The ML-estimated high-frequency dielectric constant of Bi2CuO6 [P4_2/mnm, #136] has a value of 10.1.
The ML-estimated high-frequency dielectric constant of EuP2S6 has a value of 4.94.
The ML-estimated high-frequency dielectric constant of LiClO3 has a value of 1.90.